Calculated results with some random noise added

monoclinic HfO2, defect pair of C at the O position and Nb at the Hf position (C(O)–Nb(Hf)) / approximate HSE06 hybrid DFT / pair binding energy (C(O)²⁺ + Nb(Hf)⁺ → (C(O)-Nb(Hf))³⁺, positive if bound): 0.28 eV
wurtzite GaN (space group P63mc), Mn on Ga's site next to Sc on Ga's site / approximate HSE06 hybrid DFT / pair binding energy (neutral pair from neutral constituents, positive if bound): 0.23 eV